At the ML-r2SCAN+rVV10 with HSE06 band edges level, HfN(100)/MoS₂ monolayer (remark: this method failed a lab check) shows an electron injection barrier of 0.3 eV. According to ML-r2SCAN+rVV10 with HSE06 band edges, Cu(110)/WS₂ monolayer (remark: this method failed a lab check) has an electron injection barrier of 0.6 eV. According to ML-r2SCAN+rVV10 with HSE06 band edges, monolayer MoSSe (S side down) on Ti(11-20) (remark: this method failed a lab check) has an electron injection barrier of 1.1 eV. According to ML-r2SCAN+rVV10 with HSE06 band edges, Co(101̄0)/PtSe₂ monolayer (remark: this method failed a lab check) has an electron injection barrier of 1.1 eV. According to ML-r2SCAN+rVV10 with HSE06 band edges, RuO₂(110)/α-In₂Se₃ monolayer (tetrahedral In down) (remark: this method failed a lab check) has an electron injection barrier of 1.0 eV. According to ML-r2SCAN+rVV10 with HSE06 band edges, Nb₂CS₂/GaTe monolayer (remark: this method failed a lab check) has an electron injection barrier of 1.7 eV. According to ML-r2SCAN+rVV10 with HSE06 band edges, Nb₂CS₂/MoSSe monolayer (S side down) (remark: this method failed a lab check) has an electron injection barrier of 1.2 eV. According to ML-r2SCAN+rVV10 with HSE06 band edges, Cu(110)/BiOBr monolayer (remark: this method failed a lab check) has an electron injection barrier of -0.6 eV. According to ML-r2SCAN+rVV10 with HSE06 band edges, VS₂/ZrSe₃ monolayer (remark: this method failed a lab check) has an electron injection barrier of 0.9 eV. According to ML-r2SCAN+rVV10 with HSE06 band edges, monolayer α-In2Se3 (octahedral In down) on RhTe2 (remark: this method failed a lab check) has an electron injection barrier of -0.1 eV. At the ML-r2SCAN+rVV10 with HSE06 band edges level, monolayer phosphorene on TiN(110) (remark: this method failed a lab check) shows an electron injection barrier of 0.4 eV. According to ML-r2SCAN+rVV10 with HSE06 band edges, Sn(101)/BiOI monolayer (remark: this method failed a lab check) has an electron injection barrier of -0.4 eV. At the ML-r2SCAN+rVV10 with HSE06 band edges level, Re(0001)/GeSe monolayer (remark: this method failed a lab check) shows an electron injection barrier of 0.9 eV. At the ML-r2SCAN+rVV10 with HSE06 band edges level, Ir(100)/GeS monolayer (remark: this method failed a lab check) shows an electron injection barrier of 0.9 eV. At the ML-r2SCAN+rVV10 with HSE06 band edges level, Pb(100)/ZrSe₃ monolayer (remark: this method failed a lab check) shows an electron injection barrier of 0.4 eV. According to ML-r2SCAN+rVV10 with HSE06 band edges, Ca₂N/WSi₂N₄ monolayer (remark: this method failed a lab check) has an electron injection barrier of 0.2 eV. According to ML-r2SCAN+rVV10 with HSE06 band edges, TiSe₂/Bi₂Se₃ monolayer (remark: this method failed a lab check) has an electron injection barrier of 0.0 eV. At the ML-r2SCAN+rVV10 with HSE06 band edges level, VN(100)/Bi₂Se₃ monolayer (remark: this method failed a lab check) shows an electron injection barrier of -0.9 eV. According to ML-r2SCAN+rVV10 with HSE06 band edges, Zn(101̄0)/GaTe monolayer (remark: this method failed a lab check) has an electron injection barrier of 0.7 eV. At the ML-r2SCAN+rVV10 with HSE06 band edges level, monolayer ZrSe2 on TiSe2 (remark: this method failed a lab check) shows an electron injection barrier of 0.5 eV. At the ML-r2SCAN+rVV10 with HSE06 band edges level, TaN(100)/ZrS₂ monolayer (remark: this method failed a lab check) shows an electron injection barrier of 0.4 eV. According to ML-r2SCAN+rVV10 with HSE06 band edges, Pd(110)/GaS monolayer (remark: this method failed a lab check) has an electron injection barrier of 1.1 eV. According to ML-r2SCAN+rVV10 with HSE06 band edges, Sb(0001)/WSi₂N₄ monolayer (remark: this method failed a lab check) has an electron injection barrier of 1.2 eV. At the ML-r2SCAN+rVV10 with HSE06 band edges level, monolayer WSSe (S side down) on ZrSiTe (remark: this method failed a lab check) shows an electron injection barrier of 0.9 eV.